Approximate values from a learned model for materials that may not exist.

Calculations on YPaTaBO8 (C2) (at 300 K) with ML-DFT-r2SCAN yield a cutoff frequency for 50% of the phonon heat transport of 58 cm-1.

Calculations on Cl2 Hg3 Se2 (I2$_{1}$3) (at T = 300 K) with ML-r2SCAN+rVV10 yield a cutoff frequency for 50% of the phonon heat transport of 17 cm-1.

Calculations on Au1 Se2 Y1 (Pmn2$_{1}$) (at T = 300 K) with ML-r2SCAN+rVV10 yield a cutoff frequency for 50% of the phonon heat transport of 46 cm-1.

With ML-r2SCAN+U, we obtain for Br2 Ni5 O12 Se4 (P$\bar{1}$) (at T = 300 K) a cutoff frequency for 50% of the phonon heat transport of 41 cm-1.

With ML-DFT-r2SCAN, we obtain for O7 Sc2 Si2 (C2/m) (at T = 300 K) a cutoff frequency for 50% of the phonon heat transport of 91 cm-1.

Calculations on Ca1 Ni1 O6 Y1 (Cmcm) (at T = 300 K) with ML-r2SCAN+U yield a cutoff frequency for 50% of the phonon heat transport of 77 cm-1.

With ML-r2SCAN+rVV10, we obtain for Cd4 Po1 S1 Te2 (Cm) (at T = 300 K) a cutoff frequency for 50% of the phonon heat transport of 20 cm-1.

With ML-DFT-r2SCAN, we obtain for B6 P1 (R$\bar{3}$m) (at T = 300 K) a cutoff frequency for 50% of the phonon heat transport of 143 cm-1.

With ML-r2SCAN+rVV10, we obtain for CuTeSeF (P21/c) (at 300 K) a cutoff frequency for 50% of the phonon heat transport of 29 cm-1.

With ML-r2SCAN+rVV10, we obtain for La1 Se2 Tl1 (R$\bar{3}$m) (at T = 300 K) a cutoff frequency for 50% of the phonon heat transport of 39 cm-1.

Calculations on TlOF (R-3m) (at 300 K) with ML-DFT-r2SCAN yield a cutoff frequency for 50% of the phonon heat transport of 49 cm-1.

With ML-DFT-r2SCAN, we obtain for Sc2VAsO8 (Cmcm) (at 300 K) a cutoff frequency for 50% of the phonon heat transport of 101 cm-1.

With ML-r2SCAN+rVV10, we obtain for ordered Ba$_{0.75}$Ca$_{0.25}$S (Cmmm) (at T = 300 K) a cutoff frequency for 50% of the phonon heat transport of 36 cm-1.

Calculations on La2GeB2O8 (Pbcn) (at 300 K) with ML-DFT-r2SCAN yield a cutoff frequency for 50% of the phonon heat transport of 58 cm-1.

Calculations on K1 Nd2 O12 Sc4 Ta1 (Cm) (at T = 300 K) with ML-DFT-r2SCAN yield a cutoff frequency for 50% of the phonon heat transport of 52 cm-1.

With ML-DFT-r2SCAN, we obtain for Ca2 Ho1 Ta1 Te6 (P2$_{1}$/c) (at T = 300 K) a cutoff frequency for 50% of the phonon heat transport of 29 cm-1.

With ML-DFT-r2SCAN, we obtain for Ag1 Al1 F2 O1 (Cmcm) (at T = 300 K) a cutoff frequency for 50% of the phonon heat transport of 143 cm-1.

With ML-DFT-r2SCAN, we obtain for Al3 Cu3 Ge3 S1 Se13 (P$\bar{1}$) (at T = 300 K) a cutoff frequency for 50% of the phonon heat transport of 27 cm-1.

Calculations on Rb2 Re3 S6 (C2/c) (at T = 300 K) with ML-DFT-r2SCAN yield a cutoff frequency for 50% of the phonon heat transport of 33 cm-1.

With ML-r2SCAN+U, we obtain for Bi1 Nb3 Ni1 O13 Pb3 (P3$_{1}$) (at T = 300 K) a cutoff frequency for 50% of the phonon heat transport of 47 cm-1.

With ML-DFT-r2SCAN, we obtain for Cu2Ga2SSe3 (C2) (at 300 K) a cutoff frequency for 50% of the phonon heat transport of 34 cm-1.

Calculations on Ba3 Pt1 Se2 (Immm) (at T = 300 K) with ML-r2SCAN+rVV10 yield a cutoff frequency for 50% of the phonon heat transport of 42 cm-1.

With ML-r2SCAN+rVV10, we obtain for PdGa2Se4 (C2/m) (at 300 K) a cutoff frequency for 50% of the phonon heat transport of 46 cm-1.

With ML-r2SCAN+U, we obtain for Mn1 O8 Sc2 Te1 (Cmmm) (at T = 300 K) a cutoff frequency for 50% of the phonon heat transport of 103 cm-1.